{"formula": "Au3Ga/zirconia", "xc": "ML-r2SCAN", "remark": "a learned potential made the glass; this method failed a lab check", "effective work function [eV]": 4.30}